{"formula": "Si–Sr–O–N glass (30.1 at.% Si, 5.7 at.% Sr, 61 at.% O and 3.2 at.% N)", "xc": "ML-r2SCAN", "remark": "a learned potential made the glass", "static dielectric constant": 5.73}